A fitted model's guesses for real and hypothetical materials (not calculations):

crystal, space group, case, theory, remark, result
bilayer 1T-Nb2CS2, -, -, ML-r2SCAN+rVV10, this method failed a lab check, work of adhesion 0.39 J/m^2
rhombohedral As (0001) with a hexagonal La (0001) overlayer, -, -, ML-r2SCAN+rVV10, this method failed a lab check, interfacial work of separation 2.1 J/m^2
monoclinic Bi2Se3O10 (100) on top of cubic ScF3 (100), -, -, ML-r2SCAN+rVV10 with HSE06 band edges, -, barrier height for holes going from Bi2Se3O10 to ScF3 2.4 eV
Ag2BaGa, "P63/mmc, no. 194", (20-21) slab, ML-r2SCAN, -, workfunction 3.0 eV